Estimated by a model fitted to DFT

Task: estimate the surrogate r2SCAN+rVV10 result for P4/mmm BaNb7O9(001) on I-4 ZnAl2Te4(100) (remark: this method failed a lab check: work of separation).
Answer: work of separation (WoS) 0.59 J m⁻²

Task: estimate the surrogate r2SCAN+rVV10 result for Pm-3m TmTl(110) on Pm-3m ThRh3(100).
Answer: work of separation (WoS) 3.86 J m⁻²

Task: estimate the surrogate r2SCAN+rVV10 result for P63/mmc Re(10-10) on P-4m2 Si3Ge(210) [diamond structure (310)] (remark: this method failed a lab check: work of separation).
Answer: work of separation (WoS) 3.9 J m⁻²

Task: estimate the surrogate r2SCAN+rVV10 result for P-6m2 MoP(0001) on R-3 ZnGeO3(0001) (remark: this method failed a lab check: work of separation).
Answer: work of separation (WoS) 1.73 J m⁻²